Estimated by a model fitted to DFT

monoclinic ZrO2, (Al_{Zr} + Si_{Zr}) complex by ML-predicted HSE06 => binding energy of the complex for EF = Ev + Eg/2 (positive if bound) 0.68 eV
θ-Al2O3, (Ga_{Al} + W_{Al}) complex by surrogate HSE06 => binding energy of the complex for neutral defects (positive if bound) -0.06 eV
monoclinic HfO2 (space group P21/c, monoclinic), (Ba_{Hf} + I_{O}) complex by ML-HSE06 (remark: shallow levels aren't counted) => charge-state transition level (5+/3+) referenced to the VBM 0.51 eV
3C-SiC, (Ge_{Si} + I_{C}) complex by ML-HSE06 (remark: shallow levels aren't counted) => charge-state transition level (3+/2+) referenced to the VBM 1.49 eV
InGaZnO4 (space group P2/m, monoclinic), (Sc_{Ga} + Va_{O}) complex, an ordered alloy by ML-HSE06 (remark: shallow levels aren't counted) => charge-state transition level (2+/0) referenced to the VBM 2.56 eV
wurtzite BeO (space group P63mc, hexagonal), interstitial As diffusion, q=-1 by ML-predicted r2SCAN => migration barrier 1.27 eV
monoclinic Ga2O3, (Cl_{O} + Cu_{i}) complex by estimated HSE06 (remark: shallow levels aren't counted) => charge-state transition level (2+/0) under the CBM 0.5 eV
GaN, (Y_{Ga} + Ni_{i}) complex by ML-HSE06 (remark: shallow levels aren't counted) => charge-state transition level (2+/+) referenced to the VBM 0.85 eV
ordered Hf0.5Zr0.5O2 (space group Pc, monoclinic), (Na_{Hf} + Va_{Hf}) complex, an ordered alloy by ML-estimated HSE06 (remark: shallow levels aren't counted) => charge-state transition level (5-/7-) referenced to the VBM 2.6 eV
C (space group Fd-3m), O on C's site next to Sb on C's site by ML-predicted HSE06 (remark: shallow levels aren't counted) => charge-state transition level (2+/+) under the CBM 5.08 eV
ZnTe, (Mg_{Zn} + Mo_{Zn}) complex by surrogate HSE06 (remark: shallow levels aren't counted) => charge-state transition level (0/-) referenced to the VBM 1.97 eV
GaAs, interstitial Hf diffusion, q=+2 by estimated HSE06 => migration barrier 1.83 eV
rutile TiO2, (Al_{Ti} + Hf_{Ti}) complex by ML-estimated HSE06 => binding energy of the complex for (Al_{Ti}–Hf_{Ti})^0 from Al_{Ti}^0 + Hf_{Ti}^0 (positive if bound) 0 eV
wurtzite AlN (space group P63mc), Ba on Al's site next to Sr on Al's site by ML-HSE06 => binding energy of the complex for neutral defects (positive if bound) 0.83 eV
beta-Si3N4 (space group P63/m), Al on Si's site next to O on N's site by surrogate HSE06 => binding energy of the complex for (Al_{Si}–O_{N})^2- from Al_{Si}^- + O_{N}^- (positive if bound) -0.38 eV
α-quartz SiO2, (Cd_{Si} + S_{O}) complex by ML-HSE06 => binding energy of the complex for EF = Ev + Eg/2 (positive if bound) 1.25 eV